Machine-learning estimates, not calculations

Q: What does ML-predicted r2SCAN+rVV10 give for Na(110) on NiGe(011) (MnP structure) (remark: this method has passed no lab check, and failed one on pairs that react)?
A: The work of separation is 1.5 J m⁻².

Task: estimate the ML-predicted r2SCAN+rVV10 result for orthorhombic KNbO3(100)/rhombohedral BiFeO3(11-20).
Answer: work of separation 0.8 J m⁻²

Task: estimate the ML-predicted r2SCAN+rVV10 result for orthorhombic V3B4(001)/cubic InAs(110) (remark: this method failed a lab check: work of separation).
Answer: work of separation 2.6 J m⁻²

Task: estimate the ML-predicted r2SCAN+rVV10 result for cubic AlP(110)/cubic YNiSb(110).
Answer: work of separation 1.4 J m⁻²

Task: estimate the ML-predicted r2SCAN+rVV10 result for monoclinic Ir4Si5(100)/cubic SrF2(111) (remark: this method failed a lab check: work of separation).
Answer: work of separation 0.6 J m⁻²

Task: estimate the ML-predicted r2SCAN+rVV10 result for hexagonal MgB2(10-10)/tetragonal NbAs(001).
Answer: work of separation 5.1 J m⁻²

Task: estimate the ML-predicted r2SCAN+rVV10 result for hexagonal Tm(0001)/cubic ErMg(111).
Answer: work of separation 2.3 J m⁻²

Task: estimate the ML-predicted r2SCAN+rVV10 result for hexagonal TaSi2(10-11)/cubic HfRu(110).
Answer: work of separation 4.2 J m⁻²

Q: What does ML-predicted r2SCAN+rVV10 give for cubic TiN(100)/hexagonal AgCoO2(0001) (remark: this method failed a lab check: work of separation)?
A: The work of separation is 1.2 J m⁻².

Task: estimate the ML-predicted r2SCAN+rVV10 result for Im-3m Cr(110) on Ima2 Sr2In2O5(100) (remark: this method failed a lab check: work of separation).
Answer: work of separation 3.4 J m⁻²

Q: What does ML-predicted r2SCAN+rVV10 give for rhombohedral Sr2NBr(0001)/monoclinic YTaO4(010)?
A: The work of separation is 0.4 J m⁻².

Task: estimate the ML-predicted r2SCAN+rVV10 result for tetragonal IrO2(110)/hexagonal PtSb(10-11).
Answer: work of separation 1.9 J m⁻²

Task: estimate the ML-predicted r2SCAN+rVV10 result for trigonal Ta2C(0001)/cubic ZrRh3(111).
Answer: work of separation 5.5 J m⁻²

Q: What does ML-predicted r2SCAN+rVV10 give for I4/mmm CaO2(001) on P-3m1 MgO2H2(0001)?
A: The work of separation is 0.4 J m⁻².

Task: estimate the ML-predicted r2SCAN+rVV10 result for R3m NiS(02-21) on P-31m Ta2N(10-10).
Answer: work of separation 3.2 J m⁻²

Task: estimate the ML-predicted r2SCAN+rVV10 result for rhombohedral MgTiO3(01-12)/rhombohedral NdAlO3(10-14).
Answer: work of separation 1.6 J m⁻²